Within ML-r2SCAN+rVV10, RhBa6P2Cl3 (C2/m, monoclinic) is found to have a mh* of 7 m_0.
Within ML-r²SCAN, Nb2Ba4O9 (Pccm, orthorhombic) is found to have a mh* of 9 m_0.